AlBaO₄Y (space group P2₁2₁2₁, No. 19) by ML-r2SCAN → average linear thermal expansion coefficient at room temperature 10 ppm/°C
β-AlGaO₃/β-Al₀.₂₅In₀.₂₅Ga₁.₅O₃ heterojunction (substrate: β-Al₁.₅Ga₀.₅O₃(010)) by an ML model of a dielectric-dependent hybrid + spin-orbit coupling (remark: this method failed a lab check) → conduction band offset E_c(second layer) − E_c(first layer) -1.3 eV